Estimates from a network trained on simulations for possibly hypothetical materials (not calculations).

[ML-r2SCAN meta-GGA] CsRbBa2Ce2Nb2O12 (P-4m2): electronic permittivity by r2SCAN = 5.00
[ML-HSE06 hybrid DFT] Mg3ZnGa2Ag2S8 (Cm): electronic permittivity = 4.78
[ML-r2SCAN meta-GGA] DyPtF7 (P21/c): electronic permittivity = 2.67
[ML-HSE06 hybrid DFT] BaCeCuS3 (Cmcm): electronic permittivity = 5.43
[ML-HSE06 hybrid DFT] Cd5Te4Se (I-4): electronic permittivity = 6.89
[ML-HSE06 hybrid DFT] NaZr2(VO4)3 (R-3c): electronic permittivity = 3.49
[ML-r²SCANh] NaLaZr2O6 (Imm2): electronic permittivity = 4.16
[ML-HSE06 hybrid DFT] MnAgF4 (P-6m2): electronic permittivity = 2.83
[ML-r²SCANh] Na2BeTiS4 (I-4): electronic permittivity = 4.44
[ML-HSE06 hybrid DFT] Pr3Ge2O7Cl3 (P21): electronic permittivity = 3.55
[ML-HSE06 hybrid DFT] RaHfO3 (Pm-3m): electronic permittivity = 4.20
[ML-r2SCAN meta-GGA] Be2Si2C3 (I-4m2): electronic permittivity by r2SCAN = 7.01
[ML-r2SCAN meta-GGA] BaMgLuBiO6 (Pc): electronic permittivity by r2SCAN = 4.42
[ML-HSEsol] ZnBeTe2 (I-42d): electronic permittivity = 7.15
[ML-HSE06 hybrid DFT] Sr4PtS5 (I4): electronic permittivity = 5.22
[ML-r2SCAN meta-GGA] NaSb3O8 (P21/c): electronic permittivity = 3.84
[ML-HSE06 hybrid DFT] Sr2ZnHgO4 (P4/mmm): electronic permittivity = 4.02
[ML-HSE06 hybrid DFT] CaYb2O4 (P2/m): electronic permittivity = 3.59
[ML-r2SCAN meta-GGA] LuGaSe3 (Pnma): electronic permittivity = 6.52
[ML-HSE06 hybrid DFT] Ca5Co3F19 (Cm): electronic permittivity = 2.26
[ML-r²SCAN and r²SCAN+rVV10] Pb2Se3 (C2/c): electronic permittivity = 13.5
[ML-r2SCAN meta-GGA] YCuO2 (R-3m): electronic permittivity = 4.64
[ML-r2SCAN meta-GGA] Rb2CO3 (C2/c): electronic permittivity = 2.35
[ML-r2SCAN meta-GGA] Mg6HfO8 (F-43m): electronic permittivity by r2SCAN = 3.10